Surrogate-model predictions

| Compound | Theory | Remark | Result |
|---|---|---|---|
| monoclinic Pd7Se2(100)/413 MAX phase AlTi4N3(0001) | ML-r2SCAN+rVV10 | - | work of interfacial separation 4.45 J m-2 |
| P63/mmc Be(0001) on P3121 AlPO4(0001) | ML-r2SCAN+rVV10 | this method failed a lab check: work of separation | work of interfacial separation 0.88 J m-2 |
| cubic BaSnO3(100)/orthorhombic BiInO3(110) | ML-r2SCAN+rVV10 | - | work of interfacial separation 1.44 J m-2 |
| hexagonal PdTe(0001)/rhombohedral Bi2Se3(0001) | ML-r2SCAN+rVV10 | this method failed a lab check: work of separation | work of interfacial separation 0.83 J m-2 |
| I4/mcm Ta5Si3(110) on P6/mmm FeSn(10-10) | ML-r2SCAN+rVV10 | - | work of interfacial separation 3.63 J m-2 |
| cubic PbSe(110)/half-Heusler TmNiSb(110) | ML-r2SCAN+rVV10 | - | work of interfacial separation 1.9 J m-2 |
| C2/m Nb6C5(021) on Fd-3m ZrMo2(111) | ML-r2SCAN+rVV10 | - | work of interfacial separation 4.87 J m-2 |
| monoclinic BiSe2(10-1)/rhombohedral RbTmS2(0001) | ML-r2SCAN+rVV10 | - | work of interfacial separation 0.61 J m-2 |
| TiSi2(001) [Fddd]/orthorhombic PdSi(101) | ML-r2SCAN+rVV10 | - | work of interfacial separation 2.81 J m-2 |
| Ni(001) on NaTaO3(010) (orthorhombic perovskite structure) | ML-r2SCAN+rVV10 | this method failed a lab check: a work of adhesion's change between two substrates | work of separation (WoS) 0.82 J m-2 |
| tetragonal Pd4Se(100)/cubic SrO(100) | ML-r2SCAN+rVV10 | this method failed a lab check: work of separation | work of interfacial separation 1.29 J m-2 |
| tetragonal WSi2(001)/trigonal CaI2(0001) | ML-r2SCAN+rVV10 | this method failed a lab check: work of separation | work of interfacial separation 0.29 J m-2 |
| B2 ErMg(110)/tetragonal CuAl2(110) | ML-r2SCAN+rVV10 | - | work of interfacial separation 2.49 J m-2 |
| hexagonal Nb2AlC(0001)/hexagonal BeO(0001)A | ML-r2SCAN+rVV10 | this method failed a lab check: work of separation | work of interfacial separation 2.99 J m-2 |
| TaN(10-10) [P-6m2]/pyrite-type RuTe2(100) | ML-r2SCAN+rVV10 | this method failed a lab check: work of separation | work of interfacial separation 0.64 J m-2 |
| hexagonal SrAg5(0001)/hexagonal Na3P(0001) | ML-r2SCAN+rVV10 | this method failed a lab check: work of separation | work of interfacial separation 0.85 J m-2 |